Machine-learning estimates for known or invented materials (not calculations).

SiO2/HfO2 (amorphous, oxide dipole layer with Ta/Sr = 75/25) was studied in ML-DFT-r2SCAN (remark: a learned potential made the glass; this method failed a lab check; the HfO2 is largely crystalline), where its ΔVt equals -0.44 V.

Within ML-DFT-r2SCAN, a-SiO2/a-HfO2 (oxide layer: 50% Ba + 50% Zr, 10.9×10¹⁴ cations/cm²) (remark: a learned potential made the glass; this method failed a lab check; the HfO2 is largely crystalline) is found to have a ΔVt of -0.86 V.

Within ML-DFT-r2SCAN, amorphous SiO2/HfO2 with an oxide layer of 50% V and 50% W, at 3.6×10¹⁴ cations/cm² (remark: a learned potential made the glass; this method failed a lab check; the HfO2 is largely crystalline) is found to have a ΔVt of -0.22 V.

Within ML-DFT-r2SCAN, SiO2/HfO2 (amorphous, oxide dipole layer with Li/W = 50/50) (remark: a learned potential made the glass; this method failed a lab check; the HfO2 is largely crystalline) is found to have a ΔVt of -0.65 V.